# Predictions of a model fitted to DFT for known or invented materials (not first-principles results)

At the ML-DFT (r2SCAN) level, the (311) surface of Sr$_{2}$YbPO$_{6}$ (Fm-3m, No. 225) shows an ionization potential (IP) of 4.49 eV.

At the ML-r2SCAN+rVV10 level, the (010) surface of Sc2TeO2 (Immm) shows a surface energy σ of 0.76 J/m^2.

According to ML-hybrid DFT (HSE06), the (100) surface of In2TeO6 (P42/mnm) (from the bulk band edges) has an ionization potential (IP) of 9.22 eV.

At the ML-DFT (r2SCAN) level, the (112) surface of Au$_{2}$RuSb (Pm, No. 6) shows a surface energy σ of 0.77 J/m^2.